Surrogate-model predictions

Q: What does estimated hybrid DFT (HSE06) give for the C(N)–In(Si) center in beta-silicon nitride in P6_3/m, No. 176?
A: The association energy for (C(N)-In(Si))× from C(N)• + In(Si)′ (positive if bound) is 1.01 eV.

Q: What does ML-estimated hybrid DFT (HSE06) give for diffusion of interstitial Ge in rhombohedral LAO (q = +2)?
A: The migration barrier is 1.61 eV.

Q: What does ML-estimated hybrid DFT (HSE06) give for the P(O)–Li(i) center in alpha-quartz silica?
A: The association energy for (P(O)-Li(i))• from P(O)× + Li(i)• (positive if bound) is 0.24 eV.

Q: What does estimated hybrid DFT (HSE06) give for the Al(Hf)–Si(O) center in ferroelectric orthorhombic hafnia?
A: The association energy for (Al(Hf)-Si(O))••• from Al(Hf)′ + Si(O)•••• (positive if bound) is 3.06 eV.